Output of a DFT surrogate for possibly hypothetical materials:

We ran ML-r²SCAN+U on Mn2FeMo3(NbO4)6 [R3] and found that its d(log moment)/d(log volume) is 0.10.
We ran ML-r²SCAN shifted to the HSE06 gap on Ra5Na5Al3In2S15 [Cmcm] and found that its birefringence in the long-wavelength limit is 0.0245.